Machine-learning estimates for known or invented materials.

With ML-r2SCAN+rVV10, we obtain for a-HfLaTaOx (Hf:La:Ta = 51:37:12) (remark: a learned potential made the glass) a Young's modulus E of 109 GPa.

With ML-hybrid DFT (HSE06), we obtain for Nb6BaO16 (No. 215) an electronic dielectric constant of 5.3.

Calculations on Si/In0.6875Al0.3125P on GaAs(001) with ML-HSE06+SOC (remark: this method failed a lab check) yield a valence band lineup (Si measured from In0.6875Al0.3125P) of 0.4 eV.

Calculations on Ag2LiTe4 (No. 227) with ML-DFT (r2SCAN) yield a K0 of 44 GPa.

Calculations on the LiCl(100)/MgF2(100) heterojunction with ML-r2SCAN+rVV10 with HSE06 band edges yield a valence band lineup (LiCl measured from MgF2) of 3.3 eV.

Calculations on a Ga vacancy in GaP (No. 186) with ML-hybrid DFT (HSE06) (remark: further charges may be stable) yield an E(0/-1) - E_VBM of 0.5 eV.

With ML-r2SCAN with HSE06 band edges, we obtain for a substitutional F impurity at the O site in brownmillerite-type ScFeSr2O5 (remark: further charges may be stable) an E(+1/0) - E_VBM of 3.0 eV.

Calculations on the (100) surface of C (Fd-3m) (from the bulk band edges) with ML-DFT (r2SCAN) yield a VBM depth below vacuum of 6.1 eV.